Rough figures, taken from calculations and perturbed at random.

We consider a C_O-V_O pair in cubic In2O3 (remark: C_O–v_O(+8) may not be converged; the host may rearrange around C_O–v_O(+8)), for which the approximate HSE metastable transition level above valence band (+8/+7) is 0.57 eV.
The table lists the approximate HSE06 + spin-orbit coupling electron barrier from the first layer into the second for the MgSeTe (Te fraction 0.1875)/AlPSb (Sb fraction 0.875) heterojunction, (110) orientation, at the in-plane lattice constant of GaSb (remark: this method failed a lab check: barrier for electrons) as 0.28 eV.
Density functional theory with approximate HSE puts the binding energy (positive if they attract) (Al_Zr(0) + Al_Zr(+1) → Al_Zr–Al_Zr(+1)) for an Al_Zr-Al_Zr pair in m-ZrO2 (remark: the host may rearrange around Al_Zr–Al_Zr(+1); a lower state of Al_Zr–Al_Zr(+1) may be missing; the host may rearrange around Al_Zr(+1)) at 2.30 eV.
Approximate r²SCAN predicts the transition level above valence band (+1/0) for an Au_Si-Cr_i pair in Si to be 0.12 eV.
The top of the highest hop in which the guest moves that approximate r²SCAN assigns to diffusion of the Fe_Ga-V_Ga complex in GaSb (gallium antimonide) (triply negative, unpaired electrons: 5) is 0.76 eV.
The approximate HSE result for the binding energy (positive if they attract) (between neutral defects) of a B_Ge-O_i pair in zinc blende SiGe (modeled as an ordered alloy) is about 1.05 eV.
For reference, the approximate r²SCAN segregation energy (from the interior of Si) for As in place of Ge or Si at the interface of Si on Si0.75Ge0.25(001) (0.83×10¹⁴ per cm²) (remark: the alloy is an ordered stand-in) is about -0.01 eV.
Using approximate r2SCAN (VASP, relaxed), we find that the segregation energy from the bulk for gallium substituted for silicon at site 6 (next to 2 Ti and 4 Si) in atomic layer 2 of wide sample 3 of an amorphous Ti0.50Si0.50 contact on silicon is -0.9 eV.
Modelling a F_O-V_Sc pair in cubic Sc2O3 with approximate HSE, one finds that the binding energy (positive if they attract) (between neutral defects) is 5.00 eV.
As for diffusion of the Sc_Al-V_Al complex in AlAs (aluminum arsenide) (triply negative), the top of the highest hop in which the guest moves with approximate HSE comes out at 0.6 eV.
The approximate HSE data give the binding energy (positive if they attract) (between neutral defects) for an Au_Si-Se_Si pair in Si as about 1.73 eV.
The approximate r2SCAN+rVV10 with HSE06 band edges value of the conduction offset (film less substrate) for a monoclinic As2Te3(001)/tetragonal ZnF2(100) heterostructure is -0.4 eV.
For C on N's site next to Cd on Ga's site in wurtzite GaN (P63mc), approximate HSE gives the binding energy (positive if they attract) (between neutral defects) as 0.77 eV.
For the tin dopant replacing silicon at site 1 of atomic plane 4 (coordinated by 4 Si) at the interface between silicon and amorphous Mo0.33Si0.67, sample 3, the segregation energy from the bulk at the approximate r2SCAN (VASP, relaxed) level of theory is about 0.19 eV.
With approximate r2SCAN+rVV10 with HSE06 band edges, the valence offset (film less substrate) for a monoclinic SrBi2O4(100)/cubic ZnGa2O4(110) heterostructure is about 1.69 eV.
